Estimates, from a fitted model

# ML-estimated band gap [electron volts]; ML-estimated Debye θ [kelvin]; ML-estimated energy of formation [eV/atom]; ML-estimated bulk modulus B [GPa]; ML-estimated shear modulus [gigapascals]
Ca₂PbS₄: 1.97 251 -1.47 46.9 23
Rb₂NaYCl₆: 6.77 208 -2.45 19.8 11
Tl₂Pd₁.₈Pt₀.₂O₇: 1.23 316 -0.66 180 56
Ce₄F₀.₀₈N₁.₉₂O₃: 1.40 341 -2.96 118 57
S3N: 2.35 204 0.27 10.1 7.1
Cr₀.₆₄Ga₁.₃₆N₃ (C2/m, no. 12): 1.90 518 -0.36 130 66
Cs₃Bi₀.₂Sb₁.₈Br₉: 2.47 127 -1.31 13.1 7.2
CdHN: 1.96 290 0.05 58 27
YBiSbHO₄ (P4/mmm, no. 123): 2.19 276 -1.95 78 31
Be₀.₆Zn₀.₄C₄N₆ (Pnma, no. 62): 5.21 341 0.21 24.1 11
Cs3Bi0.16Sb1.84Br9: 2.48 127 -1.31 13.1 7.2
Ba₄CeMn₂.₈₅Co₀.₁₅O₁₂: 2.13 383 -2.83 115 53
Cd₀.₀₅Pd₀.₉₅SeO₃: 2.52 216 -0.81 27.5 14
LiCu₀.₁Ni₀.₁₅Al₀.₂₅Co₀.₅O₂: 1.70 621 -2.01 142 76
BaIn₂SiSe₆: 2.36 195 -1.03 35.1 17
Ca₂Co₀.₁Fe₀.₉AlO₅: 2.21 543 -2.93 136 61